Surrogate-model predictions

estimated HSE06 predicts that the Nb_Be substitutional defect immediately neighbouring a single B atom replacing Be in wurtzite BeO (remark: shallow levels aren't counted) has a -2/-3 level below the conduction band minimum of 1.3 eV. estimated HSE06 predicts that the Be_Hf-K_Hf pair in monoclinic HfO2 (P21/c) (remark: shallow levels aren't counted) has a E_C − ε(-4/-5) of 2.86 eV. ML-predicted HSE06 gives the Hf_Zn-P_S complex in zinc-blende ZnS (remark: shallow levels aren't counted) a +1/0 transition level relative to the CBM (downward) of 0.36 eV. ML-predicted HSE06 gives a vacancy on the Zn site paired with a Cu interstitial in wurtzite ZnO (remark: shallow levels aren't counted) a +1/0 level below the conduction band minimum of 1.84 eV. ML-DFT-HSE06 predicts that interstitial Fe next to interstitial vanadium (V, which isn't a vacancy) in diamond cubic Si (Fd-3m) (remark: shallow levels aren't counted) has a transition level below conduction band (+2/+1) of 0.83 eV. surrogate HSE06 predicts that the P_N-Co_i complex in wurtzite GaN (P63mc) (remark: shallow levels aren't counted) has a depth of the +2/+1 level below the CBM of 1.76 eV. ML-HSE06 gives a nearest-neighbor pair of a beryllium atom occupying a germanium site and gold replacing a silicon atom in zinc-blende SiGe (F-43m) (an ordered alloy) (remark: shallow levels aren't counted) a distance of the -2/-3 level below the conduction band of 0.05 eV. ML-predicted HSE06 gives Mn on Al's site next to N on O's site in theta-Al2O3 (remark: shallow levels aren't counted) a +1/0 transition level relative to the CBM (downward) of 4.57 eV.